Rough figures, taken from calculations and perturbed at random

* Ge [Fd-3m], Na(i) in charge state +1, diamond-cubic: approximate r2SCAN migration barrier (in all three dimensions) 1.18 eV